Neural-network predictions for known or invented materials.

Task: estimate the ML-hybrid DFT (HSE06) result for a Sr<sub>3</sub>Pd<sub>2</sub>O<sub>6</sub>(1 1 0) slab (C2/c) (from the bulk band edges).
Answer: ionization potential 3.98 eV

Q: What does ML-r²SCAN+rVV10 give for a CuP<sub>10</sub>(-1 1 1) slab (P-1) (from the bulk band edges)?
A: The ionization potential is 5.20 eV.

Q: What does ML-hybrid DFT (HSE06) give for an Y<sub>2</sub>O<sub>3</sub>(2 0 -1) slab (C2/m) (from the bulk band edges)?
A: The ionization potential is 7.30 eV.

Task: estimate the ML-r²SCAN+U result for a K<sub>4</sub>Fe<sub>2</sub>O<sub>5</sub>(1 0 -2) slab (P2<sub>1</sub>/c) (from the bulk band edges).
Answer: ionization potential 3.47 eV

Task: estimate the ML-hybrid DFT (HSE06) result for a PtS<sub>2</sub>Cl<sub>8</sub>(1 1 -1) slab (P2<sub>1</sub>/c) (from the bulk band edges).
Answer: ionization potential 7.63 eV

Q: What does ML-hybrid DFT (HSE06) give for a Na<sub>2</sub>Al<sub>4</sub>O<sub>7</sub>(1 0 0) slab (P-1) (from the bulk band edges)?
A: The ionization potential is 6.46 eV.

Task: estimate the ML-hybrid DFT (HSE06) result for the (001) surface of K2CaNpCd3Te7 (P-1) (from the bulk band edges).
Answer: ionization potential 4.14 eV

Q: What does ML-hybrid DFT (HSE06) give for the (1 1 -2) facet of CsRbTiTe3 (C2/m, #12) (from the bulk band edges)?
A: The ionization potential is 4.71 eV.